Output of a DFT surrogate for known or invented materials (not calculations):

When orthorhombic In3CrF6 (Pmn21) is calculated with ML-r2SCAN+U (remark: without LO-TO splitting), the highest phonon wavenumber at q = 0 (without LO–TO splitting) is 522 cm⁻¹.
When trigonal BaAg2Te2 (P-3m1) is calculated with ML-r2SCAN+rVV10 (remark: without LO-TO splitting), the highest phonon wavenumber at q = 0 (without LO–TO splitting) is 124 cm⁻¹.
When YAsO4 (I41/amd) is calculated with ML-DFT-HSE06 (remark: without LO-TO splitting), the highest phonon wavenumber at q = 0 (without LO–TO splitting) is 908 cm⁻¹.
We ran ML-DFT-r2SCAN on Ra4Lu8Hf3ZrO24 (P21/c) (remark: without LO-TO splitting) and found that its highest phonon wavenumber at q = 0 (without LO–TO splitting) is 755 cm⁻¹.
We ran ML-r2SCAN+rVV10 on Ag8Ga7AlSe8S8 (P21) (remark: without LO-TO splitting) and found that its highest phonon wavenumber at q = 0 (without LO–TO splitting) is 395 cm⁻¹.
We ran ML-HSE06+D3 on triclinic Sb2OTeS (P-1) (remark: without LO-TO splitting) and found that its highest phonon wavenumber at q = 0 (without LO–TO splitting) is 626 cm⁻¹.
When hexagonal Ca12Te6PN3 (P-6) is calculated with ML-r2SCAN+rVV10 (remark: without LO-TO splitting), the highest phonon wavenumber at q = 0 (without LO–TO splitting) is 504 cm⁻¹.
We ran ML-DFT-r2SCAN on trigonal Ga3Fe3O8 (P3m1) (remark: without LO-TO splitting) and found that its highest phonon wavenumber at q = 0 (without LO–TO splitting) is 701 cm⁻¹.
We ran ML-r2SCAN+rVV10 on La5Zr2S12 (I4/m) (remark: without LO-TO splitting) and found that its highest phonon wavenumber at q = 0 (without LO–TO splitting) is 357 cm⁻¹.
When orthorhombic Mg7InGa2Co (Immm) is calculated with ML-DFT-r2SCAN (remark: without LO-TO splitting), the highest phonon wavenumber at q = 0 (without LO–TO splitting) is 312 cm⁻¹.
We ran ML-DFT-r2SCAN on triclinic ordered HfZrSi0.5Ge0.5N4 (P-1) (remark: without LO-TO splitting) and found that its highest phonon wavenumber at q = 0 (without LO–TO splitting) is 879 cm⁻¹.
When trigonal FePtSbO6 (P-31c) is calculated with ML-PBEsol+U (remark: without LO-TO splitting), the highest phonon wavenumber at q = 0 (without LO–TO splitting) is 682 cm⁻¹.